La0.5Y0.5ScO3/lanthanum scandate heterojunction, pseudomorphic on PbSnO3(001) / an ML model of a dielectric-dependent hybrid + SOC (remark: this method failed a lab check) / electron barrier from La0.5Y0.5ScO3 into LaScO3: -0.05 eV
β-Al1.5In0.5O3/β-In0.25Ga1.75O3 heterojunction, pseudomorphic on β-Ga2O3(001) / an ML model of a dielectric-dependent hybrid + SOC (remark: this method failed a lab check) / electron barrier from β-Al1.5In0.5O3 into β-In0.25Ga1.75O3: -0.95 eV
NaTa0.5Sb0.5O3/potassium niobate heterojunction, pseudomorphic on SrHf0.25Ti0.75O3(001) / an ML model of a dielectric-dependent hybrid + SOC (remark: this method failed a lab check) / electron barrier from NaTa0.5Sb0.5O3 into KNbO3: -1.60 eV
β-Al0.5Ga1.5O3/β-Al1.25Ga0.75O3 on β-Al1.5Ga0.5O3(001) / an ML model of a dielectric-dependent hybrid + SOC (remark: this method failed a lab check) / electron barrier from β-Al0.5Ga1.5O3 into β-Al1.25Ga0.75O3: 0.81 eV
β-AlGaO3/β-AlIn0.25Ga0.75O3 heterojunction, pseudomorphic on β-Al1.5In0.5O3(−201) / an ML model of a dielectric-dependent hybrid + SOC (remark: this method failed a lab check) / electron barrier from β-AlGaO3 into β-AlIn0.25Ga0.75O3: -0.17 eV
β-Al1.5In0.25Ga0.25O3/β-Al0.25In0.5Ga1.25O3 on β-Ga2O3(010) / an ML model of a dielectric-dependent hybrid + SOC (remark: this method failed a lab check) / electron barrier from β-Al1.5In0.25Ga0.25O3 into β-Al0.25In0.5Ga1.25O3: -1.27 eV
strontium titanate/PbZr0.5Sn0.5O3 heterojunction, pseudomorphic on BaTiO3(001) / an ML model of a dielectric-dependent hybrid + SOC (remark: this method failed a lab check) / electron barrier from SrTiO3 into PbZr0.5Sn0.5O3: 0.21 eV
AgTaO3/SrSnO3 on PrScO3(001) / an ML model of a dielectric-dependent hybrid + SOC (remark: this method failed a lab check) / electron barrier from AgTaO3 into SrSnO3: 0.00 eV